Estimates from a network trained on simulations for possibly hypothetical materials.

Fm-3m SrO(100) on P4/nmm LaCuOSe(100) / ML-r2SCAN+rVV10 with HSE06 band edges / VBM of the film relative to the substrate -1.73 eV
TaNi2(11-22) slab (P6/mmm) / ML-DFT-r2SCAN / vacuum work function 4.52 eV
MnCoNiO4(112) slab (P2_1/c), from the bulk band edges / ML-DFT-r2SCAN / valence band maximum below the vacuum level 5.99 eV
amorphous Mo0.53Y0.47 alloy / ML-DFT-r2SCAN (remark: a learned potential made the glass) / mass per unit volume 6.55 g/cc
Y2ZrRh3 (P-3m1) / ML-r2SCAN, quasi-harmonic to first order / mean linear thermal expansion coefficient at 300 K from r2SCAN 10.3 ×10⁻⁶ K⁻¹
CaPtF6 (R-3), (11-26) surface, from the bulk band edges / ML-DFT-HSE06 / valence band maximum below the vacuum level 9.53 eV
Ag2InTe3(010) slab (Cc) / ML-r2SCAN+rVV10 / E_surf 0.39 J m-2
Lu3GaO6 (R-3), Ga interstitial / ML-r2SCAN with HSE06 band edges (remark: further charges may be stable) / ε(0/+) − Ev 4.88 eV
gallium(III) phosphide (GaP) (R-3), (11-20)-oriented surface / ML-DFT-r2SCAN / valence band maximum below the vacuum level 5.46 eV
MgCdTe2 (P-4m2), Au-for-Mg substitution, Δμ at the growth limit of lowest defect ΔHf / ML-r2SCAN+rVV10 with HSE06 band edges (remark: further charges may be stable) / defect formation energy with EF halfway between the VBM and CBM 0.73 eV
crystalline Nb3YN4 electrode on a-HfSiO4 / ML-DFT-r2SCAN (remark: a learned potential made the glass; this method failed a lab check) / effective work function 3.89 eV
amorphous As36Ta35S29 / ML-r2SCAN+rVV10 (remark: a learned potential made the glass) / mass per unit volume 8.27 g/cc
MgCd5P2Cl6 (P-3m1) / ML-r2SCAN+rVV10 / electron effective mass 0.33 m₀
CrRuSi3 (I4mm) / ML-PBEsol + SOC / ρ(300 K) 48 μΩ cm
La4Ru2Ag5 (P-62m) / ML-DFT-r2SCAN / shear modulus of elasticity 20.6 GPa
LaMn4Si (Cmmm) / ML-DFT-r2SCAN / plasma frequency ωp 2.06 eV
silicon(111) with a ZrIr3 overlayer, with Se segregation / ML-r2SCAN with HSE06 band edges (remark: this method failed a lab check) / n-SBH 0.47 eV
Ca3Ta6Zn2C3N7 (Cmmm) / ML-DFT-r2SCAN / shear modulus of elasticity 142 GPa
ML WSSe (S side down) contacted by tantalum nitride (110) / ML-r2SCAN+rVV10 with HSE06 band edges (remark: this method failed a lab check) / n-SBH 0.46 eV
a-Te-Ag (20 at.% Ag, balance Te) / ML-r2SCAN+rVV10 (remark: a learned potential made the glass) / mass per unit volume 6.53 g/cc
Pt2NiSn (I4/mmm) / ML-DFT-PBEsol / formation energy from the elements -0.32 eV per atom
MgSSe (Se content 37.5%)/InAlAs (In content 50%) heterojunction on InP(110) / ML-HSE06 + SOC (remark: this method failed a lab check) / VBM of the first layer relative to the second layer -1.85 eV
Ac2Hf8Sc2HgN11(201) slab (P-42_1m) / ML-DFT-r2SCAN / E_surf 1.50 J m-2
Sr2ZnPtO6 (I4/mmm) / ML-DFT-r2SCAN / plasma frequency ωp 1.74 eV